Surrogate-model predictions

| compound | symmetry | system | theory | remark | result |
|---|---|---|---|---|---|
| 4H-SiC | P63mc | Cl on C's site next to interstitial N | ML-predicted DFT-HSE06 | - | association energy for Fermi level at the valence band maximum (> 0 is attractive) -0.91 eV |
| monoclinic gallia | - | (Si_{O}–Al_{Ga}) defect complex | ML-predicted DFT-HSE06 | shallow levels aren't counted | transition level ε(+5/+4) measured from the VBM 0.78 eV |
| HfO2 | Pca21 | Br on O's site next to interstitial Li | ML-estimated DFT-HSE06 | - | association energy for (Br_{O}–Li_{i})⁰ from Br_{O}⁻¹ + Li_{i}⁺¹ (> 0 is attractive) 0.55 eV |
| monoclinic zirconium oxide | No. 14 | (Ti_{Zr}–As_{Zr}) defect complex | ML-DFT-HSE06 | - | association energy for (As_{Zr}–Ti_{Zr})⁺¹ from As_{Zr}⁺¹ + Ti_{Zr}⁰ (> 0 is attractive) 0.29 eV |
| diamond cubic elemental silicon | No. 227 | (Cu_{i}–Bi_{Si}) defect complex | ML-predicted DFT-HSE06 | - | association energy for (Bi_{Si}–Cu_{i})⁰ from Bi_{Si}⁰ + Cu_{i}⁰ (> 0 is attractive) 0.31 eV |